Within ML-DFT-r2SCAN, Al2TiNaO [P4/mmm] is found to have a reflectivity (550 nm) of 50 %.
Ta2SbSe6 [P-4m2] was studied in ML-r2SCAN+rVV10, where its reflectivity (550 nm) equals 35 %.
Within ML-DFT-r2SCAN, Ba2MgRh3Mn4 [P-4m2] is found to have a reflectivity (550 nm) of 49 %.
Ta4Mn6V3Pt14 [P6/mmm] was studied in ML-DFT-r2SCAN, where its reflectivity (550 nm) equals 57 %.
Within ML-DFT-r2SCAN, La2FeGa [P4/mmm] is found to have a reflectivity (550 nm) of 58 %.
Within ML-DFT-r2SCAN, La3Zn2In9 [Immm] is found to have a reflectivity (550 nm) of 62 %.
Within ML-DFT-r2SCAN, LaSm2Mg4Zr9Ti3 [Amm2] is found to have a reflectivity (550 nm) of 60 %.
Within ML-DFT-r2SCAN, ZrTiTa2 [F-43m] is found to have a reflectivity (550 nm) of 40 %.
Na3In2I7 [I4/mmm] was studied in ML-r2SCAN+rVV10, where its reflectivity (550 nm) equals 12 %.
Within ML-DFT-r2SCAN, U3Co8Ni5 [R3m] is found to have a reflectivity (550 nm) of 61 %.
Within ML-DFT-r2SCAN, Sr3Y2Si3 [Cmce] is found to have a reflectivity (550 nm) of 45 %.
Within ML-DFT-r2SCAN, Hf3Ni2Zn3 [P-62m] is found to have a reflectivity (550 nm) of 55 %.
Rh3PdMg4 [I4/mmm] was studied in ML-DFT-r2SCAN, where its reflectivity (550 nm) equals 58 %.
Within ML-DFT-r2SCAN, BaMgPdAl [R3m] is found to have a reflectivity (550 nm) of 60 %.
Ba2Pd3InO4 [Pmma] was studied in ML-DFT-r2SCAN, where its reflectivity (550 nm) equals 27 %.
Within ML-DFT-r2SCAN, Mg4Ru5As2 [R3] is found to have a reflectivity (550 nm) of 51 %.